# Learned estimates of DFT results for known or invented materials

Cs3La3CeTe8 [R-3m] by ML-r²SCAN+rVV10 shifted to the HSE06 gap → RI (long-wavelength limit) 2.42
C16Li15As3 [P-1] by ML-r²SCAN+rVV10 shifted to the HSE06 gap → RI (long-wavelength limit) 2.47
cesium tetrafluoromanganate(II) [Cmcm] by ML-r²SCAN shifted to the HSE06 gap → RI (long-wavelength limit) 1.528
Fr3Mn2H9 [P63/mmc] by ML-r²SCAN shifted to the HSE06 gap → RI (long-wavelength limit) 1.87
C18H13Pd3 [P-1] by ML-r²SCAN+rVV10 shifted to the HSE06 gap → RI (long-wavelength limit) 2.16
Cd2SbI [I-42d] by ML-r²SCAN+rVV10 shifted to the HSE06 gap → RI (long-wavelength limit) 2.70
SiC6N4H8Se6 [Cmmm] by ML-r²SCAN+rVV10 shifted to the HSE06 gap → RI (long-wavelength limit) 2.24
KFe(CN)3 [P21/c] by ML-r²SCAN shifted to the HSE06 gap → RI (long-wavelength limit) 1.81
RbTl2CoF6 [C2/m] by ML-r²SCAN+U shifted to the HSE06 gap → RI (long-wavelength limit) 1.68
Cs4BeBiAs [P21/m] by ML-r²SCAN+rVV10 shifted to the HSE06 gap → RI (long-wavelength limit) 2.44
Ra2CoAsO6 [I4/m] by ML-r²SCAN shifted to the HSE06 gap → RI (long-wavelength limit) 2.21
ilmenite-type calcium stannate by ML-r²SCAN shifted to the HSE06 gap → RI (long-wavelength limit) 1.86
SrMgCrF7 [P21/c] by ML-r²SCAN+U shifted to the HSE06 gap → RI (long-wavelength limit) 1.477
SiB2H6 [Ibam] by ML-r²SCAN+rVV10 shifted to the HSE06 gap → RI (long-wavelength limit) 1.73
Ra2PoF2 [I4/mmm] by ML-r²SCAN+rVV10 shifted to the HSE06 gap → RI (long-wavelength limit) 2.14
BaY2NiO5 [Immm] by ML-r²SCAN+U shifted to the HSE06 gap → RI (long-wavelength limit) 2.01
Sr4B2ON4 [Cmce] by ML-r²SCAN shifted to the HSE06 gap → RI (long-wavelength limit) 1.95
Ba2DyTlS5 [P-43m] by ML-r²SCAN+rVV10 shifted to the HSE06 gap → RI (long-wavelength limit) 2.45
Cr2Co3MoO12 [P21/c] by ML-r²SCAN+U shifted to the HSE06 gap → RI (long-wavelength limit) 2.85
KLi2FeO3 [Cmcm] by ML-r²SCAN shifted to the HSE06 gap → RI (long-wavelength limit) 1.78
CsTaPS6 [P21/c] by ML-r²SCAN+rVV10 shifted to the HSE06 gap → RI (long-wavelength limit) 2.31
CaZrNb2O8 [P-1] by ML-r²SCAN shifted to the HSE06 gap → RI (long-wavelength limit) 2.11
Mg2NbN3 [C2/c] by ML-r²SCAN shifted to the HSE06 gap → RI (long-wavelength limit) 2.49
HfZr2Cu3O9 [P3m1] by ML-r²SCAN shifted to the HSE06 gap → RI (long-wavelength limit) 2.12
ordered Cs0.5Rb0.5TlS [P-3m1] by ML-r²SCAN shifted to the HSE06 gap + spin-orbit coupling → RI (long-wavelength limit) 2.53
AgBeAsO4 [I-4] by ML-r²SCAN shifted to the HSE06 gap → RI (long-wavelength limit) 1.76
GeTe2PIr2 [P2/m] by ML-r²SCAN shifted to the HSE06 gap → RI (long-wavelength limit) 4.36
BiH5C4Cl5 [C2/m] by ML-r²SCAN+rVV10 shifted to the HSE06 gap → RI (long-wavelength limit) 1.90
Rb2ZnSiO4 [Cmc21] by ML-r²SCAN shifted to the HSE06 gap → RI (long-wavelength limit) 1.64
Fe3(AsO4)(OH)4 [Pnma] by ML-r²SCAN+U shifted to the HSE06 gap → RI (long-wavelength limit) 1.90
Sr3Ga3Ge2PaO14 [P321] by ML-r²SCAN shifted to the HSE06 gap → RI (long-wavelength limit) 1.77
C17H17ClN2O3 [P-1] by ML-r²SCAN+rVV10 shifted to the HSE06 gap → RI (long-wavelength limit) 1.80